ML estimates for materials that may not exist (not calculations).

ML-r2SCAN run on Ga2RuF6 (space group I4/mmm), (112) surface finished: filled surface states above valence top = 0.19 eV
ML-r2SCAN run on t-LaNbO4 (112) surface finished: filled surface states above valence top = 0.32 eV
ML-r2SCAN run on KAlF4 (131) surface (space group Cmcm) finished: filled surface states above valence top = 0.6 eV
ML-r²SCAN+U run on Rb2NiF6 (331) surface (space group Fm-3m) finished: filled surface states above valence top = 0.43 eV
ML-r²SCAN+rVV10 run on Cr10H12RhN2O6 (010) surface (space group C2/c) finished: filled surface states above valence top = 0.24 eV
ML-r2SCAN run on Na2(BH4)(NH2) (space group R-3), (02-21) surface finished: filled surface states above valence top = 0.47 eV
ML-r2SCAN run on Sr3ZnTa2O9 (0001) surface (space group P-3m1) finished: filled surface states above valence top = 0.17 eV
ML-r2SCAN run on BaCaBr2Cl2O4 (space group Cm), (001) surface finished: filled surface states above valence top = 0.29 eV
ML-r²SCAN+rVV10 run on Ba2Na2TeSeF2 (100) surface (space group P4/nmm) finished: filled surface states above valence top = 0.32 eV
ML-r2SCAN run on C20H8O6 (100) surface (space group I41md) finished: filled surface states above valence top = 0.19 eV
ML-r2SCAN run on AuSbSO2F6 (011) surface (space group P21/c) finished: filled surface states above valence top = 0.30 eV
ML-r2SCAN run on CaMn2As2 (space group I4/mmm), (101) surface finished: filled surface states above valence top = 0.16 eV
ML-r²SCAN+rVV10 run on CuCr4VSe8 (space group F-43m), (100) surface finished: filled surface states above valence top = 0.18 eV
ML-r2SCAN run on Ba2YAsO6 (010) surface (space group Cc) finished: filled surface states above valence top = 0.35 eV
ML-r²SCAN+rVV10 run on BaLaNaSe2S (space group Cmcm), (130) surface finished: filled surface states above valence top = 0.18 eV
ML-r2SCAN run on InTl(PO4)2 (100) surface (space group C2/m) finished: filled surface states above valence top = 0.6 eV